| Crystal | Space group | System | Theory | Remark | (-1/0) thermodynamic transition level below the conduction band edge [eV] |
|---|---|---|---|---|---|
| Ga2SrSi2O8 feldspar | - | Al replacing Si (AlSi) | ML-r2SCAN with HSE06 band edges | further charges may be stable | 4.7 |
| Ca4LaO(BO3)3 | Cm | Eu on La's site | ML-r2SCAN with HSE06 band edges | further charges may be stable | 2.3 |
| cubic BiNiSc | F-43m | C replacing Bi (CBi) | ML-hybrid DFT (HSE06) | further charges may be stable | 0.3 |
| monoclinic germanium disulfide | P21/c | Al replacing Ge (AlGe) | ML-hybrid DFT (HSE06) | further charges may be stable | 2.7 |
| orthorhombic CsAs2Se3 | Pnma | Si replacing Se (SiSe) | ML-r2SCAN+rVV10 with HSE06 band edges | further charges may be stable | 0.9 |
| triclinic Cu6As4Cl9 | P1 | vacant Cu site (VCu) | ML-r2SCAN with HSE06 band edges | further charges may be stable | 1.2 |
| monoclinic PuYLi2S4 | P2/m | vacant Li site (VLi) | ML-r2SCAN with HSE06 band edges | further charges may be stable | 1.8 |
| MgZn2S3 | Cc | S on Mg's site | ML-r2SCAN with HSE06 band edges | further charges may be stable | 1.6 |
| orthorhombic NiAgSbS3 | P212121 | F replacing S (FS) | ML-hybrid DFT (HSE06) | further charges may be stable | 0.3 |
| Al14In3Ga7As8N16 | Pc | In vacancy | ML-r2SCAN with HSE06 band edges | further charges may be stable | 1.6 |
| orthorhombic ScCuBaTe2Se | Cmcm | K replacing Ba (KBa) | ML-hybrid DFT (HSE06) | further charges may be stable | 1.0 |
| Al2SiO5 | P-1 | Be on Al's site | ML-r2SCAN with HSE06 band edges | further charges may be stable | 6.2 |
| xenotime TbPO₄ | - | substitutional iron impurity at the terbium site | ML-r2SCAN with HSE06 band edges | further charges may be stable; 4f levels left out | 5.7 |
| Hf8Si3GeN16 | P2 | Nb on Hf's site | ML-hybrid DFT (HSE06) | further charges may be stable | 0.4 |
| spinel hafnium(IV) nitride | - | Ir replacing N (IrN) | ML-hybrid DFT (HSE06) | further charges may be stable | 0.4 |
| monoclinic MgSiAsP | Cc | vanadium replacing Si | ML-r2SCAN with HSE06 band edges | further charges may be stable | 0.9 |
| tetragonal AgIn6Al3P2Se11 | P-4m2 | vacant Ag site (VAg) | ML-DD-RSH-CAM | further charges may be stable | 1.3 |
| tetragonal Ga3AgP2S2 | P-4m2 | Mn replacing Ga (MnGa) | ML-r2SCAN with HSE06 band edges | further charges may be stable | 1.4 |
| orthorhombic boron oxide | Cmc21 | Lu replacing B (LuB) | ML-r2SCAN with HSE06 band edges | further charges may be stable | 1.8 |
| monoclinic AgYTe2 | C2/m | vacant Ag site (VAg) | ML-hybrid DFT (HSE06) | further charges may be stable | 1.5 |
| SrCaTe4 | P4/nbm | N on Te's site | ML-hybrid DFT (HSE06) | further charges may be stable | 0.8 |
| monoclinic AlLiSi2O6 | C2/c | Ti replacing Al (TiAl) | ML-DD-RSH-CAM | further charges may be stable | 1.9 |
| Mg3Te2Se | Cc | As on Te's site | ML-r2SCAN+rVV10 with HSE06 band edges | further charges may be stable | 2.3 |
| monoclinic SnCdSbP | Cc | N replacing P (NP) | ML-hybrid DFT (HSE06) | further charges may be stable | 0.0 |
| monoclinic diphosphorus triselenide | C2/m | Se-on-P antisite defect (SeP) | ML-hybrid DFT (HSE06) | further charges may be stable | 0.4 |
| monoclinic Ga4Zn3LiBS11 | C2 | N replacing S (NS) | ML-hybrid DFT (HSE06) | further charges may be stable | 2.7 |
| YPSe3S | P-1 | Mg on Y's site | ML-hybrid DFT (HSE06) | further charges may be stable | 1.4 |
| BeZn2Te3 | Cc | Li on Be's site | ML-DD-RSH-CAM | further charges may be stable | 2.8 |
| Pd3As2S8 | P-3m1 | interstitial S | ML-r2SCAN+rVV10 with HSE06 band edges | further charges may be stable | 0.5 |
| tetragonal SnCd2SiP4 | I-4 | Li replacing Cd (LiCd) | ML-hybrid DFT (HSE06) | further charges may be stable | 1.9 |
| monoclinic Cd3O9S2 | P21/m | N replacing O (NO) | ML-hybrid DFT (HSE06) | further charges may be stable | 2.8 |